{"formula": "BePt₆Cu", "sg": "P4/mmm", "xc": "ML-r2SCAN", "spectral width of the hyperbolic regime [eV]": 0.000}
{"formula": "ScCuGe₃", "sg": "P6₃/mmc", "xc": "ML-r2SCAN", "Debye characteristic temperature [K]": 310}